Rough figures, taken from calculations and perturbed at random

Task: estimate the approximate HSE06 result for a nearest-neighbor v_Ga–Zn_Ga pair in monoclinic gallium sesquioxide (remark: Zn_Ga–v_Ga(+2) can rearrange into a lower defect; the host may rearrange around Zn_Ga–v_Ga(+2); Zn_Ga–v_Ga(+1) can rearrange into a lower defect; the host may rearrange around Zn_Ga–v_Ga(+1); Zn_Ga–v_Ga can rearrange into a lower defect).
Answer: ε(+2/+1) − E_v 0.85 eV

Task: estimate the approximate HSE06 result for Ti on Hf's site next to Zr on Hf's site in HfO2 in Pca21.
Answer: ε(+2/+1) − E_v 0.85 eV